Estimates for ideal, clean interfaces

1. TiAl (001)/SrAgP (10-10) stack: ML-predicted r²SCAN+rVV10 (remark: this method failed a lab check: work of separation) W_sep 1.62 J m-2
2. TbTe (100)/ZnWO4 (010) stack: ML-predicted r²SCAN+rVV10 (remark: this method failed a lab check: work of separation) W_sep 0.96 J m-2
3. Im-3m Ta(110) on Fddd RuGa2(010): ML-predicted r²SCAN+rVV10 (remark: this method failed a lab check: work of separation) W_sep 3.97 J m-2
4. V (110)/MgCO3 (10−14) interface: ML-predicted r²SCAN+rVV10 (remark: this method failed a lab check: a work of adhesion's change between two substrates) W_sep 0.86 J m-2
5. Ni (111)/NaLuS2 (10-14) stack: ML-predicted r²SCAN+rVV10 (remark: this method failed a lab check: work of separation) W_sep 1.42 J m-2
6. RhSi (111)/ScNi2 (100) stack: ML-predicted r²SCAN+rVV10 W_sep 4.22 J m-2
7. Ti2O3 (0001)/hexagonal Co (0001) stack: ML-predicted r²SCAN+rVV10 W_sep 2.79 J m-2
8. Ca2PI (10-14)/OsAs2 (101) stack: ML-predicted r²SCAN+rVV10 W_sep 1.11 J m-2
9. Ti3Al (0001)/ZnWO4 (110) stack: ML-predicted r²SCAN+rVV10 (remark: this method failed a lab check: work of separation) W_sep 3.1 J m-2
10. YMg (100)/NdHg (111) stack: ML-predicted r²SCAN+rVV10 W_sep 2.15 J m-2
11. Sb2Te2Se (0001)/La2O2S (0001) stack: ML-predicted r²SCAN+rVV10 W_sep 0.36 J m-2
12. TiTe2 (0001)/hexagonal BN (0001) stack: ML-predicted r²SCAN+rVV10 (remark: this method failed a lab check: work of separation) W_sep 0.33 J m-2